# Predictions of a model fitted to DFT for possibly hypothetical materials (not calculations)

Within ML-r²SCAN with HSE06 band edges, the Au$_3$In–c-BN(001) interface (remark: this method failed a lab check) is found to have an electron barrier of 3.29 eV.